1. non-crystalline tin gallium aluminum indium oxide (Al/(Sn+Ga+Al+In) = 0.19, Ga/(Sn+Ga+Al+In) = 0.18, In/(Sn+Ga+Al+In) = 0.15): ML-r²SCAN (remark: a learned potential made the glass) static dielectric constant 13
2. non-crystalline phosphorus strontium lanthanum boron oxide (Sr/(P+Sr+La+B) = 0.38, La/(P+Sr+La+B) = 0.13, B/(P+Sr+La+B) = 0.04): ML-r²SCAN (remark: a learned potential made the glass) static dielectric constant 10